Machine-learning estimates, not calculations

[estimated r²SCAN+rVV10] Pnma TiSi(110) grown on Fm-3m Au(111): W_sep = 2.57 J/m²
[estimated r²SCAN+rVV10] P63mc PbI2(0001) [4H polytype] grown on F-43m InSb(111)A: W_sep = 0.26 J/m²